Machine-learning estimates, not calculations

At the ML-r2SCAN+rVV10 level, a Fe3Al(100)/LaAsTe(001) junction (remark: this method failed a lab check: work of separation) shows an interface separation energy of 1.82 J/m².
According to ML-r2SCAN+rVV10, a MoGe2(001)/SrIn2P2(0001) junction (remark: this method failed a lab check: work of separation) has an interface separation energy of 1.99 J/m².